Estimated by a model fitted to DFT

In2O3 (Ia-3), H migration by the interstitial mechanism, bixbyite, charge +1 by estimated r2SCAN -> energy barrier for diffusion (excluding formation) 0.94 eV
GaP (F-43m), interstitially diffusing Pt with charge 0, zinc-blende by ML-predicted r2SCAN -> rate-limiting migration barrier 0.69 eV
SrTiO3, interstitial Ni atom in the +1 charge state, tetragonal by ML-r2SCAN -> migration barrier 1.66 eV
zinc-blende AlAs, diffusing C interstitials in charge state -1 by estimated r2SCAN -> migration energy 1.01 eV
Cu (Fm-3m), La migration by the vacancy mechanism, fcc, on Cu's site, paired with a vacancy of Cu by estimated r2SCAN -> migration barrier 1.36 eV
GeO2, mobile interstitial Y in the +3 charge state, rutile by ML-predicted HSE06 -> kinetic barrier to long-range diffusion 0.97 eV
InGaZnO4 (P2/m), As on interstitial sites in the +5 charge state, ordered crystalline by estimated r2SCAN -> activation energy for migration 1.97 eV
WSe2 (P63/mmc), interstitially diffusing Au [-1], bulk 2H by ML-r2SCAN -> energy barrier for diffusion (excluding formation) 1.14 eV
GaAs, mobile interstitial Mn [0], zinc-blende by estimated HSE06 -> migration energy 0.59 eV
WS2 (P63/mmc), Zr interstitial [+4], bulk 2H by surrogate HSE06 -> diffusion barrier 1.58 eV
Si (Fd-3m), interstitial Cd atom in the 0 charge state, diamond-cubic by ML-predicted r2SCAN -> kinetic barrier to long-range diffusion 0.94 eV
ZrN (Fm-3m), Ge migration by the vacancy mechanism, rock-salt, on N's site, paired with a vacancy of N by ML-estimated r2SCAN -> migration energy 3.9 eV